Surrogate-model predictions

Ta migration by the interstitial mechanism in Sc2O3 [Ia-3] (bixbyite, charge +5) was studied in ML-predicted hybrid DFT (HSE06), where its migration barrier equals 2.53 eV.
Migration of the As interstitial in ordered crystalline IGZO [P2/m] (singly negative) was studied in surrogate DFT (r2SCAN), where its migration barrier equals 0.72 eV.
Migration of the S interstitial in rock-salt magnesium oxide [Fm-3m] (doubly negative) was studied in ML-DFT (r2SCAN), where its migration barrier equals 1.7 eV.
Within ML-estimated DFT (r2SCAN), migration of the N interstitial in orthorhombic yttrium fluoride [Pnma] (singly negative) is found to have a migration barrier of 0.77 eV.
Within surrogate hybrid DFT (HSE06), migration of the La interstitial in cuprite cuprous oxide [Pn-3m] (triply positive) is found to have a migration barrier of 0.92 eV.
Within surrogate DFT (r2SCAN), migration of the C interstitial in zinc-blende cadmium telluride [F-43m] (doubly positive) is found to have a migration barrier of 0.79 eV.
Sn migration by the vacancy mechanism in Ge [Fd-3m] (diamond-cubic, on Ge's site, paired with a vacancy of Ge, charge -2) was studied in ML-DFT (r2SCAN), where its migration barrier equals 1.16 eV.
The W–vacancy pair moving on the Be sublattice in wurtzite beryllium oxide [P6_3mc] (singly negative) was studied in estimated hybrid DFT (HSE06), where its migration barrier equals 2.56 eV.
Migration of the Nb interstitial in bixbyite yttrium oxide [Ia-3] (net charge +5) was studied in surrogate DFT (r2SCAN), where its migration barrier equals 2.35 eV.
Within estimated DFT (r2SCAN), migration of the As interstitial in anatase titanium dioxide [I4_1/amd] (singly negative) is found to have a migration barrier of 1.25 eV.
Within ML-predicted DFT (r2SCAN), migration of the As interstitial in zinc-blende ZnSe [F-43m] (singly negative) is found to have a migration barrier of 0.69 eV.
Within ML-estimated DFT (r2SCAN), the Sr–vacancy pair moving on the Zr sublattice in tetragonal zirconia [P4_2/nmc] (net charge -6) is found to have a migration barrier of 3.16 eV.
Within estimated DFT (r2SCAN), La migration by the interstitial mechanism in ZrSiO4 [I41/amd] (zircon-type, charge +3) is found to have a migration barrier of 1.58 eV.
Within ML-DFT (r2SCAN), migration of the Ti interstitial in zinc-blende gallium antimonide [F-43m] (doubly positive) is found to have a migration barrier of 1.13 eV.
The As–vacancy pair moving on the Al sublattice in corundum alumina [R-3c] (triply negative) was studied in ML-predicted DFT (r2SCAN), where its migration barrier equals 2.52 eV.
Within estimated DFT (r2SCAN), P migration by the vacancy mechanism in La2O3 [P-3m1] (hexagonal, on O's site, paired with a vacancy of O, charge -1) is found to have a migration barrier of 2.86 eV.